# ML estimates for real and hypothetical materials

- Ca$_{3}$P$_{3}$N$_{7}$ (P2/c): ML-DFT-r2SCAN static dielectric constant ε$_{0}$ 16.6
- amorphous Sn$_{0.45}$In$_{0.28}$Y$_{0.16}$Zn$_{0.11}$O$_{1.67}$: ML-DFT-r2SCAN (remark: a learned potential made the glass) dielectric constant κ (static) 15.8
- Ba$_{2}$Pt$_{3}$AgSb$_{4}$ (P$\bar{4}$m2), (112)-oriented surface: ML-RPBE C adsorption energy (RPBE) 3.89 eV
- CrHf7O16 (P1): ML-r²SCAN+U ΔE$_{f}$ -3.60 eV per atom
- Al$_{0.375}$Ga$_{0.625}$Sb/AlAs$_{0.5625}$P$_{0.4375}$ heterostructure, coherently strained to (001)-oriented In$_{0.4375}$Ga$_{0.5625}$As: ML-HSE06+SOC (remark: this method failed a lab check) conduction band offset E$_{c}$(AlAs$_{0.5625}$P$_{0.4375}$) − E$_{c}$(Al$_{0.375}$Ga$_{0.625}$Sb) -0.48 eV
- RuAl(110)/single-layer PbI$_{2}$: ML-r²SCAN+rVV10 unrelaxed separation energy per unit area 1.23 J/m2
- Er$_{2}$Re$_{3}$Si$_{5}$ (P4/mnc): ML-DFT-r2SCAN ΔE$_{f}$ -0.65 eV per atom
- crystalline CdZr–a-ZrO$_{2}$ interface: ML-DFT-r2SCAN (remark: a learned potential made the glass; this method failed a lab check) metal gate effective work function 3.60 eV
- Mo host with P solute at T = 750 K: ML-DFT-r2SCAN free energy change per solute atom on segregation from the bulk to grain boundaries -1.78 eV
- amorphous As$_{23}$S$_{17}$Se$_{60}$: an ML model of a learned potential mass density 3.84 g cm⁻³
- LaAgO$_{2}$ (P6$_{3}$/mmc), La/Ag site exchange, charge: 0: ML-DFT-r2SCAN antisite pair formation energy (nearby sites) 3.60 eV
- amorphous Ti$_{0.94}$Ga$_{0.06}$O$_{x}$N$_{y}$ (N/(N+O) = 0.39): ML-DFT-r2SCAN (remark: a learned potential made the glass) dielectric constant κ (static) 34.9